Estimated by a model fitted to DFT

compound; space group; system; method; migration barrier [eV]
monoclinic zirconia; P2₁/c; migration of the platinum interstitial, q = +4; ML-r²SCAN; 3.47
wurtzite zinc oxide; P6₃mc; migration of the nitrogen interstitial, q = -3; surrogate HSE; 1.68
polar orthorhombic hafnium oxide; Pca2₁; migration of the bismuth interstitial, q = -1; surrogate HSE; 1.12
diamond-cubic silicon; Fd3̄m; migration of the zirconium interstitial, q = 0; ML-r²SCAN; 2.18
fluorite-type calcium fluoride; Fm3̄m; nitrogen–vacancy pair moving on the fluorine sublattice, q = -1; ML-r²SCAN; 1.42
4H-silicon carbide; P6₃mc; migration of the tungsten interstitial, q = +2; surrogate r²SCAN; 2.61
zinc-blende ZnS; F4̄3m; migration of the cobalt interstitial, q = +2; estimated r²SCAN; 0.48
LiTaO3; R3c; W migration by the interstitial mechanism, rhombohedral, charge +1; estimated r²SCAN; 2.06
zinc-blende cadmium telluride; F4̄3m; migration of the tantalum interstitial, q = +3; estimated r²SCAN; 1.21
zircon-type ZrSiO₄; I4₁/amd; migration of the carbon interstitial, q = -2; estimated r²SCAN; 1.29
anatase titanium dioxide; I4₁/amd; migration of the gallium interstitial, q = +1; surrogate r²SCAN; 0.95